Estimates for ideal, clean interfaces

estimated r²SCAN+rVV10 predicts that trigonal CaMg2N2(10-11)/monoclinic InTaO4(010) has a work of separation of 1.46 J/m².
estimated r²SCAN+rVV10 predicts that CoAl(110)/SnO2(100) (rutile type) (remark: this method failed a lab check: a work of adhesion's change between two substrates) has a work of separation of 2.76 J/m².
estimated r²SCAN+rVV10 predicts that cubic LaPb3(111)/cubic YZn(100) has a work of separation of 1.96 J/m².
estimated r²SCAN+rVV10 gives Ce(111)/GeO2(110) (rutile structure) (remark: this method failed a lab check: a work of adhesion's change between two substrates) a work of separation of 2.59 J/m².
estimated r²SCAN+rVV10 gives tetragonal Nd2O2Te(103)/cubic ZrO2(110) a work of separation of 1.32 J/m².
estimated r²SCAN+rVV10 predicts that R32 Ni3Se2(10-11) on I-4 Ni3P(110) has a work of separation of 1.71 J/m².
estimated r²SCAN+rVV10 gives hexagonal SrPd5(10-10)/hexagonal Pt2Si3(0001) a work of separation of 3.94 J/m².
estimated r²SCAN+rVV10 gives Im-3m W(110) on Pm-3m LaPb3(100) a work of separation of 2.53 J/m².